| formula | symmetry | theory | m_e* [m₀] |
|---|---|---|---|
| triclinic Sr3Mg20Sn4Sb4C6 | P1 | ML-r2SCAN+rVV10 | 0.40 |
| cubic Cs2LiYbCl6 | Fm-3m | ML-r2SCAN+rVV10 | 17.5 |
| monoclinic NdCuSnS3 | P21/m | ML-r2SCAN | 0.69 |
| Fr2SrAm2O7 | I4/mmm | ML-r2SCAN | 5.3 |
| rhombohedral Cs2BaAs2O7 | R-3m | ML-r2SCAN | 0.47 |
| tetragonal SrMgO2 | P4/mmm | ML-HSE06 | 0.38 |
| triclinic Cr3O8 | P-1 | ML-r2SCAN+U | 7.1 |
| orthorhombic Li5NpN4 | Immm | ML-r2SCAN | 5.1 |
| orthorhombic ordered Ba0.5Ca0.5Ra2PuO6 | Pna21 | ML-r2SCAN | 35 |
| triclinic SiAsH13C11N2F5 | P-1 | ML-r2SCAN+rVV10 | 4.8 |
| orthorhombic Zn5BeSe4Cl4 | Cmm2 | ML-r2SCAN | 0.28 |
| trigonal Cs2Rb4Sn3As6S18 | P-3 | ML-r2SCAN+rVV10 | 0.54 |
| triclinic SbTeO5 | P1 | ML-r2SCAN | 0.75 |
| triclinic K3Tc2BO7 | P1 | ML-r2SCAN | 10.9 |
| trigonal CdCeI6 | P-31m | ML-r2SCAN+U+rVV10 | 30 |
| monoclinic CaP2O6N2H6 | P21/c | ML-r2SCAN+rVV10 | 0.54 |
| monoclinic KScP2Se7 | C2 | ML-r2SCAN+rVV10 | 0.65 |
| triclinic ordered Cs5In0.75Ga0.25Te4 | P1 | ML-r2SCAN+rVV10 | 1.21 |
| Ga2SrBr6 | R3 | ML-r2SCAN+rVV10 | 1.11 |
| Ba3Y2N4 | Pnna | ML-r2SCAN | 0.56 |
| monoclinic Sc2Al3B3S6O6 | C2/c | ML-r2SCAN | 2.01 |
| orthorhombic SmRhSe3 | Pnma | ML-r2SCAN | 0.73 |
| monoclinic BaNaYAl5O11 | Cc | ML-r2SCAN | 9.7 |
| tetragonal PdSi4Se8 | P-4 | ML-r2SCAN+rVV10 | 1.25 |
| orthorhombic CrReF7 | C2221 | ML-r2SCAN+U | 9.6 |
| monoclinic Tl2Mg2US6 | C2/m | ML-r2SCAN+rVV10 | 11.7 |
| triclinic Li4IrO5 | P-1 | ML-r2SCAN | 7.5 |
| triclinic La2Cd3Ag5Sb3Te4Se12 | P-1 | ML-r2SCAN | 0.45 |
| monoclinic FrCl4F | C2/m | ML-r2SCAN+rVV10 | 1.00 |
| orthorhombic Cs2CuBr5Cl | Fmm2 | ML-r2SCAN+U+rVV10 | 1.05 |
| monoclinic Sr2BiMoO6 | P21/c | ML-r2SCAN+U | 1.06 |
| tetragonal Rb3Mn2I2Br5 | I4/mmm | ML-r2SCAN+U+rVV10 | 0.82 |